Estimated by a model fitted to DFT

| compound | symmetry | case | method | migration energy [eV] |
|---|---|---|---|---|
| SiC | P63mc | interstitial Mg [+2], 4H | ML-predicted r2SCAN | 2.46 |